Estimated by a model fitted to DFT

Compound	Space group	Case	Theory	Result
monoclinic HfO2	P21/c	vacancy of Hf next to interstitial K	surrogate hybrid DFT (HSE06)	complex binding energy (> 0 is attractive) for Va_Hf^{+} + K_i^{+} → (Va_Hf–K_i)^{2+} 1.61 eV
4H-SiC	P63mc, No. 186	interstitial O neighboring a Cd atom occupying a C lattice site	surrogate hybrid DFT (HSE06)	complex binding energy (> 0 is attractive) for Cd_C^{0} + O_i^{0} → (Cd_C–O_i)^{0} 1.42 eV